Estimated by a model fitted to DFT

With ML-predicted r2SCAN+rVV10, we obtain for Tl(0001) bonded to Ta-terminated ε-TaN-structured TaN(0001) (remark: this method has passed no lab check, and failed one on pairs that react) a work of separation of 2.8 J/m².

Calculations on P4/mmm TiAlN2(110) [rock salt (100)] on P4/mmm MnAl(001) with ML-predicted r2SCAN+rVV10 yield a work of separation of 2.3 J/m².

Calculations on P-3m1 Ti2O(0001) on Fm-3m Yb(110) with ML-predicted r2SCAN+rVV10 yield a work of separation of 2.4 J/m².

Calculations on rhombohedral B6P(0001) with a hexagonal Mo2GaC(0001) overlayer with ML-predicted r2SCAN+rVV10 (remark: this method failed a lab check: work of separation) yield a work of separation of 4.9 J/m².

With ML-predicted r2SCAN+rVV10, we obtain for hexagonal AlN(11-20) with a corundum-type Cr2O3(01-12) overlayer a work of separation of 3.7 J/m².

With ML-predicted r2SCAN+rVV10, we obtain for hexagonal Si3N4(10-10) with a hexagonal Co(0001) overlayer (remark: this method failed a lab check: work of separation) a work of separation of 2.4 J/m².

Calculations on body-centered cubic W(100) with a hexagonal Ti2GaC(0001) overlayer with ML-predicted r2SCAN+rVV10 yield a work of separation of 4.7 J/m².

With ML-predicted r2SCAN+rVV10, we obtain for P63/mmc Sm(0001) on R-3m B13C2(0001) a work of separation of 3.7 J/m².

With ML-predicted r2SCAN+rVV10, we obtain for cubic ZnAl2O4(110) with an orthorhombic perovskite YScO3(001) overlayer a work of separation of 2.8 J/m².

With ML-predicted r2SCAN+rVV10, we obtain for orthorhombic ScAlO3(001) with a cubic Sr3SnO(110) overlayer (remark: this method failed a lab check: work of separation) a work of separation of 1 J/m².

With ML-predicted r2SCAN+rVV10, we obtain for orthorhombic PdS2(001) with a mullite-type Bi2Al4O9(001) overlayer a work of separation of 0.3 J/m².

Calculations on K(110) bonded to CaMoO4(112) with ML-predicted r2SCAN+rVV10 (remark: this method failed a lab check: a work of adhesion's change between two substrates) yield a work of separation of 0.7 J/m².

Calculations on cubic CsPbCl3(100) with a defect chalcopyrite ZnAl2Se4(100) overlayer with ML-predicted r2SCAN+rVV10 yield a work of separation of 0.3 J/m².

With ML-predicted r2SCAN+rVV10, we obtain for trigonal BaZnO2(10-10) with a tetragonal Ta4N5(100) overlayer (remark: this method failed a lab check: work of separation) a work of separation of 2.2 J/m².

Calculations on Rh(001) bonded to Ti-terminated Ti3SiC2(0001) with ML-predicted r2SCAN+rVV10 (remark: this method has passed no lab check, and failed one on pairs that react) yield a work of separation of 6.3 J/m².

Calculations on Pm-3m TaIr3(111) on I4/mmm Gd2BiO2(001) with ML-predicted r2SCAN+rVV10 yield a work of separation of 3.4 J/m².